These calculated values have been blurred a little, so none is exact

Crystal  Symmetry  System  Functional  Result
wurtzite aluminium nitride  P6_3mc, No. 186  Mg_Al-V_N  approximate HSE06  complex binding energy (Fermi energy at the conduction band edge, energy released on pairing) -0.04 eV
β-Ga2O3  C2/m  F on O's site next to Zr on Ga's site  approximate HSE06  complex binding energy ((F_O-Zr_Ga)^•• formed from F_O^• + Zr_Ga^•, energy released on pairing) -0.66 eV
4H-carborundum  P6_3mc, No. 186  N_C-V_C  approximate HSE06  (0/1+) thermodynamic transition level above the valence band edge 1.82 eV
monoclinic hafnium(IV) oxide  -  N_O-Y_Hf  approximate HSE06  complex binding energy ((N_O-Y_Hf)′′ formed from N_O′ + Y_Hf′, energy released on pairing) -0.35 eV
quartz (silicon(IV) oxide)  P3_221, No. 154  B_Si-N_O  approximate HSE06  (1−/0) thermodynamic transition level above the valence band edge 3.49 eV
c-elemental silicon  -  Au_Si-Li_i  approximate HSE06  (0/1+) thermodynamic transition level above the valence band edge 0.51 eV
ordered zincblende SiGe  -  Pt diffusing interstitially, charge state 0  approximate r2SCAN  energy barrier for three-dimensional migration 1.03 eV
θ-aluminum(III) oxide  C2/m, No. 12  Hf_Al-V_Al  approximate HSE06  complex binding energy (neutral defects, energy released on pairing) 5.06 eV